A fitted model's guesses for known or invented materials (not first-principles results)

When langbeinite-type K₂Ca₂(SO₄)₃ (space group P2₁3, cubic) is calculated with ML-HSE06, the refraction index is 1.501.

When SrMg30ZnO32 (space group P4/mmm) is calculated with ML-HSE06, of the electrons alone, at long wavelengths, the refraction index is 1.73.